The following values are all machine-learning estimates of the named functional's results, rather than calculations or measurements. Some random noise has been added.

Going by ML-predicted HSE06, the interstitial-to-cluster binding energy for a single H interstitial held at the Sb2V complex in germanium (remark: all defects neutral) should be 2.0 eV.
Here the neutral complex binding energy for Zr occupying one Ge site and one Nb atom in an interstitial position on neighbouring sites in SiGe is given by ML-predicted HSE06 as 1.5 eV.
For the V_Si defect and Ag on the Si sublattice on neighbouring sites in SiGe (F-43m), ML-predicted HSE06 gives the neutral complex binding energy as 2.01 eV.
ML-predicted HSE06 | a pair of adjacent defects in SiGe (F-43m) comprising Hf at an interstitial site and the Se-on-Ge substitution | pair binding strength (energy by which the neutral pair lies below its separate neutral constituents) | 1.3 eV
